Properties predicted by machine learning for known or invented materials (not calculations)

Zr₂Cu₁₂P₇ [P6̄, #174] | ML-DFT-r2SCAN | permittivity at 633 nm (ε2): 22.4
Ti₅Pd₄Cu [P1, #1] | ML-DFT-r2SCAN | largest spin moment within a sphere: 0.74 μB
Ca₂Ti₃Sn [R3̄m, #166] | ML-DFT-r2SCAN | reflectance (450 nm): 48.1 %
SrBPdIn₂ [P4̄2m, #111] | ML-DFT-r2SCAN | resistivity times mean free path along worst axis: 22.3 ×10⁻¹⁶ Ω m²